Estimates, from a fitted model

For each compound: ML-estimated formation enthalpy per atom [eV/atom]; ML-estimated bulk modulus B [GPa]
Ge0.94In0.06 | 0.03, 68
BeSb | -0.03, 71
PtTl2Cl4 | -0.93, 15.2
PtV2 | -0.38, 237
Au2Y | -0.81, 109
LiTe2 | -0.53, 26.6
Ta0.97S0.03 | -0.08, 205
W2S3 | -0.73, 124
PtBr2 | -0.32, 18.6
Ga2Ta | -0.21, 130
CdF2(H2O)6 | -1.23, 27.4
NiIrHf2 | -0.78, 180
Os0.09Ru0.91 | 0.00, 333
CoTiO | -1.73, 205
CsO3 | -0.68, 15.9
BiGaCl6 | -1.15, 13.7